Output of a DFT surrogate for real and hypothetical materials.

We ran ML-r2SCAN meta-GGA on Na4CdSn2S7 (Pmn21) (temperature: 300) and found that its mean lattice thermal conductivity with one isotope of each element at 300 K by the Boltzmann equation in r2SCAN is 0.82 W/(m K).